{"formula": "amorphous WTaNi alloy (atomic ratio W:Ta:Ni = 44:32:24)", "xc": "ML-r²SCAN", "remark": "a learned potential made the glass; the modulus is about 15% above a fully relaxed glass's", "Young's modulus (Y) [GPa]": 179}